Properties predicted by machine learning for materials that may not exist (not simulated directly):

Within ML-r²SCAN+rVV10 with HSE06 band edges, P6/mmm YSi2(10-11) on R-3m B6P(0001) (remark: this method failed a lab check) is found to have an n-type barrier height of 1.12 eV.

the Ni3Ge(110) [Pm-3m]/Lu2O3(110) [Ia-3] interface was studied in ML-r²SCAN+rVV10 with HSE06 band edges (remark: this method failed a lab check), where its n-type barrier height equals 2.16 eV.

Within ML-r²SCAN+rVV10 with HSE06 band edges, Pm-3m SrHg(110) on Fm-3m BaTe(100) (remark: this method failed a lab check) is found to have an n-type barrier height of 0.22 eV.

the Pd3Sn(110) [Pm-3m]/NdScO3(101) [Pnma] interface was studied in ML-r²SCAN+rVV10 with HSE06 band edges (remark: this method failed a lab check; 4f levels left out), where its n-type barrier height equals 3.30 eV.